Approximate values from a learned model for real and hypothetical materials (not simulated directly)

formula; symmetry; theory; remark; result
single-layer α-In2Se3 (octahedral indium down) in contact with iridium oxide (110); -; ML-r²SCAN+rVV10 with HSE06 band edges; this method failed a lab check; electron barrier 0.1 eV
In0.375Ga0.625As0.0625Sb0.9375/In0.4375Al0.5625As0.9375Sb0.0625 heterostructure, (001) orientation, at the in-plane lattice constant of In0.75Al0.25As; -; ML-HSE06 with spin–orbit coupling; this method failed a lab check; hole barrier from the first layer into the second 1.0 eV
PuO(CO3); P6_3/mmc, no. 194; ML-HSE06; -; predicted band gap 3.2 eV
a-Hf0.8P0.2O1.8N0.2/Ga2AsSb insulator-semiconductor interface; -; ML-r²SCAN with hybrid band edges; "a learned potential made the glass; this method failed a lab check"; electron barrier 2.7 eV
K3ZnCl5; I4/mmm, no. 139; ML-r²SCAN+rVV10; -; hole mass 3 m_e
melt-quenched amorphous Sb–Te (10 at.% Sb and 90 at.% Te); -; an ML model of a learned potential; -; density 6.0 g/cm³
Ca2AgSn8; P4/mmm, no. 123; ML-r2SCAN; -; shear modulus 14 GPa
Fd-3m YIr2(100) on I41/a SrWO4(001); -; ML-r²SCAN+rVV10 with HSE06 band edges; this method failed a lab check; electron barrier 1.3 eV
Ir3Zr on a-ZrO2; -; ML-r2SCAN; a learned potential made the glass; unrelaxed work of separation 3.1 J/m²
bismuth(0001)/lanthanum oxyorthosilicate (−101); -; ML-r²SCAN+rVV10 with HSE06 band edges; -; electron barrier 3.3 eV
Sr2Pt4Ga3Sn; P-4m2; ML-r2SCAN; -; bulk modulus 105 GPa
TlMg2PuO6; R-3, no. 148; ML-HSE06; -; energy of formation -2.2 eV per atom